Machine-learning estimates, not calculations

According to surrogate r2SCAN+rVV10, cubic MgPd(111)/tetragonal CsAgO(110) (remark: this method failed a lab check: work of separation) has a work of separation of 1.02 J/m².
At the surrogate r2SCAN+rVV10 level, pyrite CuS₂(110)/cubic ZrRu(100) shows a work of separation of 5.29 J/m².
According to surrogate r2SCAN+rVV10, Fe(110) on VSi2(11−21) (C40 structure) (remark: this method has passed no lab check, and failed one on pairs that react) has a work of separation of 4.28 J/m².
At the surrogate r2SCAN+rVV10 level, rhombohedral Ni₃C(01-12)/B2 LiTl(110) shows a work of separation of 2.56 J/m².
At the surrogate r2SCAN+rVV10 level, rhombohedral Cs₂O(0001)/cubic GaN(111)A shows a work of separation of 0.72 J/m².
According to surrogate r2SCAN+rVV10, Cu3Au(111) on Si-ended La2SiO5(010) (X1 oxyorthosilicate structure) (remark: this method failed a lab check: a work of adhesion's change between two substrates) has a work of separation of 0.84 J/m².
According to surrogate r2SCAN+rVV10, orthorhombic CaTi₂O₄(001)/rutile-type IrO₂(100) has a work of separation of 3.17 J/m².
According to surrogate r2SCAN+rVV10, cubic V₃Si(110)/tetragonal Nb₄N₅(001) has a work of separation of 4.01 J/m².